Approximate values: calculated results with some random noise added.

We report the approximate HSE06 E_bind for neutral pair from neutral constituents (> 0 is attractive) for B replacing Al next to Ge replacing Al in wurtzite AlN (P6_3mc) as about 0.2 eV.
Based on approximate HSE06, the E_bind for neutral pair from neutral constituents (> 0 is attractive) for Al replacing Ga next to Hf replacing In in InGaZnO4 (P2/m, an ordered alloy) is estimated at 0.48 eV.
The value we adopt for the approximate r²SCAN ΔG_seg (bulk → GB) of a solid solution of lanthanum in molybdenum at a temperature of 900 K is about -2.00 eV.
For a B2 TbMg(100)/orthorhombic Y3GaO6(110) stack (remark: this method failed a lab check: a barrier's change between two metals on one substrate; 4f levels left out), approximate r²SCAN+rVV10 with HSE06 band edges gives the Schottky barrier to the conduction band as 1.49 eV.
The approximate HSE06 result for the metastable charge-state transition level (−/2−) under the CBM of O replacing As next to an As vacancy defect in zinc-blende GaAs (F-43m) (remark: O_As–v_As(-2) can rearrange into a lower defect; the host may rearrange around O_As–v_As(-2); O_As–v_As can rearrange into a lower defect) is 0.1 eV.
Note that the approximate r²SCAN charge-state transition level (−/2−) referenced to the VBM for Ti replacing Al next to an interstitial H atom in sapphire (Al2O3) is 6.95 eV.
If approximate HSE06 is used for La replacing Zr next to Y replacing Hf in HfZrO4 (Pc, an ordered alloy), the resulting E_bind for neutral pair from neutral constituents (> 0 is attractive) is 1.0 eV.
Turning to interstitial H in h-BN (P63/mmc), the approximate HSE06 metastable charge-state transition level (0/−) referenced to the VBM amounts to about 2.93 eV.
